These calculated values have been blurred a little, so none is exact

Task: estimate the approximate r2SCAN result for the +1 state of K(i) in HfO2 (polar orthorhombic).
Answer: long-range migration barrier (along [1 0 0]) 1.86 eV

Q: What does approximate HSE06 give for Cd on Ga's site next to Fe on Ga's site in wurtzite GaN?
A: The thermodynamic charge transition level (0/-1) from the valence band is 0.89 eV.

Q: What does approximate HSE06 give for Ge substituting for Al and Zr on the Al sublattice side by side in α-Al2O3?
A: The energy of the 0/-1 transition above the valence band top is 6.9 eV.

Q: What does approximate HSE06 give for S replacing a C atom paired with a C atom at an interstitial site in 4H-SiC (remark: S_C–C_i(+3) is lower with its parts further apart; the host may rearrange around S_C–C_i(+3); S_C–C_i(+2) is lower with its parts further apart)?
A: The transition level above valence band (+3/+2) is 0.17 eV.

Q: What does approximate HSE06 give for Sn migration by the vacancy mechanism in C (Fd-3m) (diamond-cubic, on C's site, paired with a vacancy of C, charge -2) (remark: r2SCAN's barrier changed by -0.90 eV from the smaller supercell to the larger, so it may not be converged in the cell's size)?
A: The long-range migration barrier (in all three dimensions) is 10.13 eV.